Surrogate-model predictions

{"formula": "wurtzite gallium mononitride", "sg": "P6₃mc", "case": "silicon-on-gallium substitution next to a titanium-on-gallium substitution", "xc": "ML-predicted DFT-HSE06", "E_bind (isolated defects minus complex) for neutral pair from neutral constituents [eV]": 0.08}
{"formula": "fluorite calcium difluoride", "case": "scandium-on-calcium substitution next to a tantalum-on-calcium substitution", "xc": "ML-DFT-HSE06", "E_bind (isolated defects minus complex) for E_F at midgap [eV]": -0.43}
{"formula": "cuprite red copper oxide", "case": "interstitial silicon (Siᵢ) diffusion, neutral", "xc": "ML-DFT-r2SCAN", "migration barrier [eV]": 0.66}
{"formula": "zinc blende gallium(III) antimonide", "sg": "F4̄3m", "case": "silver-on-gallium substitution next to a nitrogen-on-antimony substitution", "xc": "ML-DFT-HSE06", "remark": "shallow levels aren't counted", "acceptor ionization energy (0/1-) [eV]": 0.07}
{"formula": "quartz (silicon(IV) oxide)", "sg": "P3₂21", "case": "strontium-on-silicon substitution next to a silicon vacancy", "xc": "ML-predicted DFT-HSE06", "E_bind (isolated defects minus complex) for E_F at the VBM [eV]": 4.59}
{"formula": "hexagonal La2O3", "sg": "P-3m1", "case": "F on O's site next to In on La's site", "xc": "estimated DFT-HSE06", "remark": "shallow levels aren't counted", "transition level ε(1+/1-) measured from the VBM [eV]": 4.49}
{"formula": "rhombohedral yttrium oxide fluoride", "case": "interstitial zirconium (Zrᵢ) diffusion, +4 charge state", "xc": "estimated DFT-HSE06", "migration barrier [eV]": 2.12}
{"formula": "beta-gallium sesquioxide", "sg": "C2/m", "case": "chlorine-on-oxygen substitution next to a niobium-on-gallium substitution", "xc": "surrogate DFT-HSE06", "E_bind (isolated defects minus complex) for Cl_O (q = +1) + Nb_Ga (q = +1) -> (Cl_O-Nb_Ga) (q = +2) [eV]": -0.61}
{"formula": "InGaZnO4", "sg": "P2/m", "case": "S on O's site next to Te on O's site, an ordered alloy", "xc": "ML-predicted DFT-HSE06", "E_bind (isolated defects minus complex) for S_O (q = 0) + Te_O (q = 0) -> (S_O-Te_O) (q = 0) [eV]": 0.32}
{"formula": "4H-carborundum", "sg": "P6₃mc", "case": "gold-on-silicon substitution next to an oxygen interstitial defect", "xc": "ML-predicted DFT-HSE06", "E_bind (isolated defects minus complex) for Au_Si (q = 0) + Oᵢ (q = +1) -> (Au_Si-Oᵢ) (q = +1) [eV]": 1.2}
{"formula": "monoclinic ordered Hf₀.₅Zr₀.₅O₂", "sg": "Pc", "case": "aluminum-on-zirconium substitution next to an arsenic-on-oxygen substitution, long-range-ordered alloy", "xc": "ML-predicted DFT-HSE06", "E_bind (isolated defects minus complex) for neutral pair from neutral constituents [eV]": 2.91}
{"formula": "diamond cubic Si", "sg": "Fd-3m", "case": "B on Si's site next to interstitial Li", "xc": "ML-predicted DFT-HSE06", "E_bind (isolated defects minus complex) for B_Si (q = -1) + Liᵢ (q = +1) -> (B_Si-Liᵢ) (q = 0) [eV]": 0.34}
{"formula": "zinc blende gallium monophosphide", "case": "interstitial palladium (Pdᵢ) diffusion, +1 charge state", "xc": "surrogate DFT-HSE06", "migration barrier [eV]": 0.38}
{"formula": "bixbyite diindium trioxide", "sg": "Ia3̄", "case": "hafnium-on-indium substitution next to a tellurium-on-oxygen substitution", "xc": "ML-DFT-HSE06", "E_bind (isolated defects minus complex) for Hf_In (q = +1) + Te_O (q = +6) -> (Hf_In-Te_O) (q = +7) [eV]": -1.6}
{"formula": "zinc-blende AlAs", "sg": "F-43m", "case": "Br on As's site next to Na on Al's site", "xc": "surrogate DFT-HSE06", "remark": "shallow levels aren't counted", "transition level ε(0/2-) measured from the VBM [eV]": 2.09}
{"formula": "wurtzite aluminium nitride", "case": "interstitial manganese (Mnᵢ) diffusion, +2 charge state", "xc": "ML-estimated DFT-r2SCAN", "migration barrier [eV]": 2.07}